Machine-learning estimates, not calculations

{"compound": "4H-SiC", "system": "interstitial Cu paired with the Cl_C substitutional defect at nearest-neighbour distance", "method": "ML-predicted HSE06", "binding energy of the pair in charge state 0 [eV]": 1.69}
{"compound": "zinc-blende AlAs", "space_group": "F-43m", "system": "Na at an interstitial site immediately neighbouring F occupying one As site", "method": "surrogate HSE06", "pair binding energy (F_As(0) + Na_i(+1) → F_As–Na_i(+1)) [eV]": 0.6}
{"compound": "C", "space_group": "Fd-3m", "system": "Mn at an interstitial site next to Bi on the C sublattice", "method": "ML-HSE06", "remark": "shallow levels aren't counted", "(+2/+1) level measured from the valence band maximum [eV]": 1.52}
{"compound": "monoclinic ZrO2", "space_group": "P21/c", "system": "Mg on Zr's site next to interstitial vanadium (V, which isn't a vacancy)", "method": "estimated HSE06", "remark": "shallow levels aren't counted", "(+3/+1) thermodynamic transition level above the valence band edge [eV]": 0.66}